Surrogate-model predictions

- hexagonal La2O3, interstitial palladium diffusion, q = +1: surrogate r2SCAN migration barrier 0.71 eV
- CdTe (space group F-43m), Zr migration by the interstitial mechanism, zinc-blende, charge +4: surrogate r2SCAN migration barrier 1.52 eV
- orthorhombic NiSi, nickel-vacancy-assisted migration of nickel-site phosphorus: estimated r2SCAN migration barrier 2.17 eV
- zincblende ZnTe, interstitial indium diffusion, q = +1: ML-estimated r2SCAN migration barrier 1.05 eV
- AlN (space group P63mc), Ru migration by the interstitial mechanism, wurtzite, charge +3: ML-predicted r2SCAN migration barrier 2.38 eV
- SiC (space group F-43m), Fe migration by the vacancy mechanism, 3C, on Si's site, paired with a vacancy of Si, charge +2: ML-estimated r2SCAN migration barrier 6.03 eV
- tetragonal ZrO2, zirconium-vacancy-assisted migration of zirconium-site hafnium, q = -4: ML-predicted r2SCAN migration barrier 3.25 eV
- wurtzite GaN, gallium-vacancy-assisted migration of gallium-site strontium, q = -4: ML-predicted r2SCAN migration barrier 2.55 eV
- Al2O3 (space group R-3c), Cu migration by the interstitial mechanism, corundum, charge 0: ML-predicted r2SCAN migration barrier 1.45 eV
- bulk 2H-WS2, interstitial palladium diffusion, q = 0: ML-estimated r2SCAN migration barrier 1.03 eV
- Si (space group Fd-3m), In migration by the vacancy mechanism, diamond-cubic, on Si's site, paired with a vacancy of Si, charge -2: estimated r2SCAN migration barrier 1.99 eV
- rhombohedral LiTaO3, interstitial iron diffusion, q = +3: ML-r2SCAN migration barrier 1.89 eV
- ZnSe (space group F-43m), Pd migration by the interstitial mechanism, zinc-blende, charge +1: ML-estimated r2SCAN migration barrier 0.24 eV
- zincblende BAs, boron-vacancy-assisted migration of boron-site zirconium, q = -2: ML-HSE06 migration barrier 3.92 eV
- In2O3 (space group Ia-3), Ti migration by the interstitial mechanism, bixbyite, charge +2: surrogate r2SCAN migration barrier 1.6 eV
- anatase TiO2, interstitial zinc diffusion, q = 0: estimated r2SCAN migration barrier 0.85 eV